These calculated values have been blurred a little, so none is exact

Calculations on the +1 state of mobile interstitial H in InP (space group F-43m) (zinc-blende) with approximate r2SCAN yield an activation energy for migration (in all three dimensions) of 0.59 eV. Calculations on migration of interstitial As in SiO2 (space group P3221) (α-quartz, charge +1, unpaired electrons: 2) with approximate r2SCAN (remark: The lowest form's or the saddle's largest moves, in the smaller cell and then in HSE06, add up to over 0.8 Å, so HSE06's value is less sure) yield a kinetic barrier to long-range diffusion (along [0 0 1]) of 0.04 eV.